Surrogate-model predictions for known or invented materials (not first-principles results)

When GaZn$_4$Zr$_5$ (P4/mmm, no. 123) is calculated with ML-r2SCAN, the interband part of Im ε(ω) at a photon energy of 1.25 eV is 28.
When Sr2ZnAu9 (P-3m1) is calculated with ML-r2SCAN, the interband part of Im ε(ω) at a photon energy of 1.25 eV is 25.
We ran ML-r2SCAN on Ba2AuGe2 (P-31m) and found that its interband part of Im ε(ω) at a photon energy of 1.25 eV is 15.
We ran ML-r2SCAN on BiCo$_2$V (Fm$\bar{3}$m, no. 225) and found that its interband part of Im ε(ω) at a photon energy of 1.25 eV is 22.
When Ba2Au3In4Bi (P-4m2) is calculated with ML-r2SCAN, the interband part of Im ε(ω) at a photon energy of 1.25 eV is 28.
We ran ML-r2SCAN on As$_6$Ba$_3$YZr$_2$ (P4mm, no. 99) and found that its interband part of Im ε(ω) at a photon energy of 1.25 eV is 8.
When C$_5$Ca$_4$CuNi$_2$ (C2/m, no. 12) is calculated with ML-r2SCAN, the interband part of Im ε(ω) at a photon energy of 1.25 eV is 9.
When Co$_3$Ge$_2$Os$_3$ (Pmmm, no. 47) is calculated with ML-r2SCAN, the interband part of Im ε(ω) at a photon energy of 1.25 eV is 37.
When PdFeSb (P213) is calculated with ML-r2SCAN, the interband part of Im ε(ω) at a photon energy of 1.25 eV is 34.
We ran ML-r2SCAN on C$_{15}$Mn$_5$Nd$_{12}$ (P$\bar{6}$2m, no. 189) and found that its interband part of Im ε(ω) at a photon energy of 1.25 eV is 16.
We ran ML-r2SCAN on Au$_2$Pt$_3$ (R$\bar{3}$m, no. 166) and found that its interband part of Im ε(ω) at a photon energy of 1.25 eV is 33.
When FeV$_2$Zr$_3$ (P4/mmm, no. 123) is calculated with ML-r2SCAN, the interband part of Im ε(ω) at a photon energy of 1.25 eV is 29.